Estimates, from a fitted model

# ML-estimated Debye temperature θ_D [kelvin]; ML-estimated volume per atom [Å³]; ML-estimated highest optical phonon frequency [cm-1]
YbP₅ [P2₁/m] | 317 19.62 510
La3Zr0.01Ni1.99B2N2.9 [I4/mmm] | 324 14.34 920
MnSnAu₂ [Fm-3m] | 140 17.94 130
La₃Si | 189 30.6 180
KSe | 188 35.3 250
Fe₅Ge₄ | 383 13.10 310
YIn₂Cu₉ | 291 14.43 260
Mn₂CrSi₂ | 634 11.87 470
Ta2V3.5Si0.5 | 360 14.96 410
Ni₂SbSe₂ | 225 18.21 280
Ni₀.₉Pd₀.₁ [Fm-3m] | 430 11.33 290
Na₃Al₂P₃ | 359 21.4 430
Fe₆Nb₆C [Fd-3m] | 432 13.65 520
Rb3ErSi2O7 | 361 16.51 990
CrSi₂AgO₆ | 539 10.98 1100
Tc₀.₆W₀.₄Ge₂ | 454 15.19 290